compound  space group  case  functional  remark  result
Zr3Sn on amorphous HfO2  -  -  ML-r²SCAN  a learned potential made the glass  unrelaxed W_sep 2.7 J/m^2
crystalline Ti3NbC4 on top of a-Al2O3, with 4.5 interfacial O atoms per nm²  -  -  ML-r²SCAN  a learned potential made the glass  unrelaxed W_sep 2.6 J/m^2
YInO3/K0.5Na0.5Ta0.25Nb0.75O3 on BiScO3(001)  -  -  an ML model of a dielectric-dependent hybrid + spin-orbit coupling  this method failed a lab check  valence band offset E_v(YInO3) − E_v(K0.5Na0.5Ta0.25Nb0.75O3) 0.0 eV
orthorhombic germanium disulfide (GeS2)  Fdd2  Mn_Ge  ML-HSE06  further charges may be stable  (0/+) CTL above the VBM 0.4 eV
tetragonal BiLiS2  I41/amd  -  ML-r²SCAN  without LO-TO splitting  top zone-centre optical mode 239 cm⁻¹
amorphous Ga49Sn26Co25 oxide  -  -  ML-r²SCAN+rVV10  a learned potential made the glass  density 5.8 g/cc
Ba3V2N4  Imma  -  ML-r²SCAN  -  bare plasma frequency ω_pl 1.5 eV
amorphous Sb54Pd26Y20 oxynitride with 31% N  -  -  an ML model of a learned potential  -  density 5.1 g/cc